Estimates, from a fitted model

Columns: ML-estimated highest phonon frequency ω_max [cm⁻¹]; ML-estimated atomic volume [Å³ per atom]; ML-estimated bulk modulus B [gigapascals]; ML-estimated formation enthalpy per atom [eV per atom]
C6Cl4As2 1533 20.1 9.4 0.12
CuLiSi2 479 15.18 80 -0.14
CoGd2SrO5 720 13.53 132 -3.1
Ni2ZrTiO6 737 10.50 180 -2.6
AuCsC2N2 2262 25.8 13.7 0.00
NaTbO2 484 14.04 95 -3.1
InRb3As2 202 37.3 18.2 -0.54
RbLi2(OH)3 3027 10.72 23.1 -1.6
ZrCs2As2F16 744 17.60 10.7 -2.9
PdRbKCl4 335 30.8 13.8 -1.6
W3CoNdO12 978 12.91 112 -2.4
Ce2SF4 446 15.84 90 -4.0
NbLuTe2O8 893 13.87 68 -2.2
SrAg2Te2 142 28.4 42.4 -0.8
La2Li0.6Cu0.4O4 655 13.16 121 -3.2
MnTb2ClO6 803 13.86 102 -2.7
Cu2Sb3TiS8 379 21.2 42.4 -0.56
EuAsS4 454 24.2 30.8 -0.9
Gd2MnO4 634 14.00 138 -3.3
NaGaH2CO5 (Imma) 3238 10.12 50.0 -1.7
DyAsPt 186 20.0 122 -1.3
La3SBr3O6 1027 18.54 66 -2.9
Gd0.7Fe0.3Eu3Pb2O8 651 15.79 97 -2.7
KAsCO 1895 22.0 16.3 -0.75